Estimates from a network trained on simulations (not simulated directly)

Compound; Space group; Method; Hole polaron mass [m_e]
Ga2CaTe4; P4/nbm; ML-r2SCAN+rVV10 and r2SCAN; 0.6